Estimates, from a fitted model

The ML-estimated volume per atom of Sn<sub>0.25</sub>Ca<sub>0.75</sub>Se is 27.0 Å³/atom at ambient temperature. The ML-estimated volume per atom of ReZnCa<sub>2</sub>Te<sub>6</sub> is 28.7 Å³/atom at ambient temperature. The ML-estimated volume per atom of Zn<sub>0.51</sub>Fe<sub>0.49</sub>S is 18.42 Å³/atom at ambient temperature. The ML-estimated volume per atom of AgZn<sub>2</sub>Sr<sub>6</sub>Sb<sub>5</sub>F<sub>5</sub> is 23.3 Å³/atom at ambient temperature.